| Crystal | Space group | Case | Functional | Remark | (0/−) acceptor level above the valence band [eV] |
|---|---|---|---|---|---|
| GaAlSb2 | I-42d | Sb on Ga's site | ML-HSE06 | further charges may be stable | 1.39 |
| trigonal potassium fluorogermanate | - | point defect Al$_{\mathrm{Ge}}$ | ML-DD-RSH-CAM | further charges may be stable | 4.94 |
| ordered InAs$_{0.875}$P$_{0.125}$ | F$\bar{4}$3m, cubic | point defect C$_{\mathrm{P}}$ | ML-r2SCAN with HSE06 band edges | further charges may be stable | 0.02 |
| GeSb$_4$Te$_7$ (GST147) | P2$_1$/m, monoclinic | point defect Al$_{\mathrm{Ge}}$ | ML-r2SCAN+rVV10 with HSE06 band edges | further charges may be stable | 0.33 |
| ordered Hf$_{0.875}$Zr$_{0.125}$O$_2$ | P$\bar{1}$, triclinic | point defect N$_{\mathrm{O}}$ | ML-r2SCAN with HSE06 band edges | further charges may be stable | 1.70 |
| Ca3HfZr2N6 | C2/m | Li on Ca's site | ML-DD-RSH-CAM | further charges may be stable | 0.00 |
| titanite-type AlCaO$_5$Ta | - | point defect N$_{\mathrm{O}}$ | ML-r2SCAN with HSE06 band edges | further charges may be stable | 2.12 |
| Li$_2$MgSnTe$_4$ | Pm, monoclinic | point defect Li$_{\mathrm{Mg}}$ | ML-HSE06 | further charges may be stable | 0.14 |
| half-Heusler InLiSi | - | point defect V$_{\mathrm{Si}}$ | ML-HSE06 | further charges may be stable | 0.31 |
| BiS$_4$Ta | I4$_1$md, tetragonal | point defect Ti$_{\mathrm{Ta}}$ | ML-r2SCAN with HSE06 band edges | further charges may be stable | 0.04 |
| CdSeO4 | Cmcm | Ba on Cd's site | ML-r2SCAN with HSE06 band edges | further charges may be stable | 4.04 |
| LiReO4 | I41/a | Re on Li's site | ML-HSE06 | further charges may be stable | 4.53 |
| AsCdPSn | I2$_1$2$_1$2$_1$, orthorhombic | point defect Li$_{\mathrm{Cd}}$ | ML-DD-RSH-CAM | further charges may be stable | 0.00 |
| Li$_8$O$_6$Zr | R$\bar{3}$, rhombohedral | point defect Mn$_{\mathrm{Zr}}$ | ML-r2SCAN with HSE06 band edges | further charges may be stable | 3.30 |
| Ba$_2$CaWO$_6$ (barium calcium tungsten oxide) | I4/m, tetragonal | point defect K$_{\mathrm{Ba}}$ | ML-DD-RSH-CAM | further charges may be stable | 1.84 |
| AlN | P63mc | Hf on Al's site | ML-HSE06 | further charges may be stable | 5.52 |
| Na2FeSe2 | Ibam | Na vacancy | ML-r2SCAN with HSE06 band edges | further charges may be stable | 0.63 |
| Bi$_2$BrO$_4$Tb | P4/mmm, tetragonal | point defect Nb$_{\mathrm{O}}$ | ML-r2SCAN with HSE06 band edges | further charges may be stable; 4f levels left out | 2.45 |
| BeCaO$_2$ | P3$_1$21, trigonal | point defect Li$_{\mathrm{Ca}}$ | ML-DD-RSH-CAM | further charges may be stable | 2.13 |
| Bi$_3$BrO$_4$ | Pnna, orthorhombic | point defect Ni$_{\mathrm{O}}$ | ML-r2SCAN with HSE06 band edges | further charges may be stable | 2.67 |
| AlP (aluminium phosphide) | P6$_3$mc, hexagonal | point defect Si$_{\mathrm{P}}$ | ML-HSE06 | further charges may be stable | 0.68 |
| AsNbO$_5$ | P4/n, tetragonal | point defect Si$_{\mathrm{As}}$ | ML-r2SCAN with HSE06 band edges | further charges may be stable | 1.05 |
| F$_3$KLa$_2$O$_7$Pa$_2$ | C2/c, monoclinic | point defect Mg$_{\mathrm{Pa}}$ | ML-HSE06 | further charges may be stable | 1.18 |
| S (sulphur) | Ia$\bar{3}$, cubic | point defect H$_{\mathrm{i}}$ | ML-HSE06 | further charges may be stable | 1.58 |
| SrTiO3 | C2/c | Ga on Ti's site | ML-HSE06 | further charges may be stable | 1.21 |
| Ga5C3N | P63mc | C on N's site | ML-HSE06 | further charges may be stable | 0.05 |
| Li$_2$O$_2$ (dilithium peroxide) | C2/m, monoclinic | point defect N$_{\mathrm{O}}$ | ML-r2SCAN with HSE06 band edges | further charges may be stable | 3.77 |
| baghdadite (Ca$_3$O$_9$Si$_2$Zr) | - | point defect F$_{\mathrm{O}}$ | ML-r2SCAN with HSE06 band edges | further charges may be stable | 5.96 |
| InTe (indium(II) telluride) | R3m, rhombohedral | point defect N$_{\mathrm{Te}}$ | ML-DD-RSH-CAM | further charges may be stable | 0.07 |
| Ga7AlAs8 | F-43m | N on As's site | ML-HSE06 | further charges may be stable | 1.42 |
| Dy(IO$_3$)$_3$ (dysprosium(III) iodate) | P2$_1$/c, monoclinic | point defect Mg$_{\mathrm{Dy}}$ | ML-HSE06 | further charges may be stable; 4f levels left out | 0.77 |
| ScVO$_4$ (scandium orthovanadate) | Cmcm, orthorhombic | point defect Co$_{\mathrm{Sc}}$ | ML-r2SCAN with HSE06 band edges | further charges may be stable | 2.46 |